Surrogate-model predictions

crystal	symmetry	system	functional	result
4H-SiC	P63mc	defect pair of titanium at the silicon position and vanadium at the silicon position	surrogate HSE06	binding energy (positive if they attract) (Fermi level at the conduction band's bottom) 0.06 eV
m-HfO2	-	defect pair of barium at the hafnium position and manganese at the hafnium position	surrogate HSE06	binding energy (positive if they attract) (Ba_Hf(-2) + Mn_Hf(-1) → Ba_Hf–Mn_Hf(-3)) 0.3 eV